ML estimates for known or invented materials

Compound & Space group & Functional & Result \\
\hline
PdPtZn2 & P4/mmm & ML-r2SCAN & Drude plasma energy ħΩ_p 6.74 eV \\
SrCo4Ge6 & I-42m & ML-r2SCAN & Drude plasma energy ħΩ_p 2.47 eV \\
Y2TiRuSi2 & P-4m2 & ML-r2SCAN & Drude plasma energy ħΩ_p 2.65 eV \\
V4SnC2 & Cmcm & ML-r²SCAN, from the Fermi surface & average plasma frequency ω_p 2.59 eV \\
Ta3Cr3Si4 & I4/mmm & ML-r2SCAN & Drude plasma energy ħΩ_p 1.98 eV \\
SmScSi & I4/mmm & ML-r2SCAN & Drude plasma energy ħΩ_p 2.23 eV \\
Ba30Zn3Ga2Ru2Pt3 & P-31c & ML-r2SCAN & Drude plasma energy ħΩ_p 1.20 eV \\
Ba12Ca2Ag8Ir2Au & Pmm2 & ML-r2SCAN & Drude plasma energy ħΩ_p 2.15 eV \\
Ba2Pd3Al9 & C2/c & ML-r2SCAN & Drude plasma energy ħΩ_p 2.73 eV \\
ordered Sr0.5Ca0.5Mg0.25Zn0.75Si & Pn-3 & ML-r2SCAN & Drude plasma energy ħΩ_p 1.42 eV \\
Ni3CuGa8 & Pm & ML-r2SCAN & Drude plasma energy ħΩ_p 5.98 eV \\
MgPtCuZn & F-43m & ML-r2SCAN & Drude plasma energy ħΩ_p 8.23 eV \\
Zr2NiIr & Fm-3m & ML-r2SCAN & Drude plasma energy ħΩ_p 5.10 eV \\
Hf5Ge2Mo3Rh & Pccm & ML-r2SCAN & Drude plasma energy ħΩ_p 2.93 eV \\
Ru2GaB2 & Cmmm & ML-r2SCAN & Drude plasma energy ħΩ_p 4.78 eV \\
ZnInGeN3 & P3m1 & ML-r2SCAN & Drude plasma energy ħΩ_p 1.16 eV \\